ML estimates for materials that may not exist:

We ran ML-r²SCAN on a (0001)-oriented surface of lanthanum niobium sulfide (LaNb7S19) (P-6c2, no. 188) (from the bulk band edges) and found that its VBM depth below vacuum is 6.03 eV.

When the (110) surface of BaYCuO3 (P21/c) (from the bulk band edges) is calculated with ML-r²SCAN, the VBM depth below vacuum is 3.56 eV.

When a (0 1 0)-oriented surface of gadolinium sesquioxide (Gd2O3) (C2/m, no. 12) (from the bulk band edges) is calculated with ML-r²SCAN, the VBM depth below vacuum is 4.61 eV.

When a (01-12)-oriented surface of HgGeF6 (R-3, no. 148) (from the bulk band edges) is calculated with ML-HSE06, the VBM depth below vacuum is 11.03 eV.

When a (0 0 1)-oriented surface of C4H4BrCsF2O3 (P21/c, no. 14) (from the bulk band edges) is calculated with ML-r²SCAN+rVV10, the VBM depth below vacuum is 6.33 eV.

When a (1 0 0)-oriented surface of copper nickel oxide (CuNiO2) (C2/m, no. 12) (from the bulk band edges) is calculated with ML-HSE06, the VBM depth below vacuum is 5.83 eV.

When a (1 0 1)-oriented surface of ThSi3O8 (C2/m, no. 12) (from the bulk band edges) is calculated with ML-HSE06, the VBM depth below vacuum is 8.69 eV.

When the (100) surface of K2PtS2 (Immm) (from the bulk band edges) is calculated with ML-r²SCAN, the VBM depth below vacuum is 3.74 eV.